Learned estimates of DFT results for possibly hypothetical materials:

[ML-r2SCAN with HSE06 band edges] tetragonal Cu4P8Si [I4_1/a, tetragonal], C on the P site, at the allowed chemical potentials that minimize its formation energy (remark: further charges may be stable): defect formation energy at mid-gap = 1.73 eV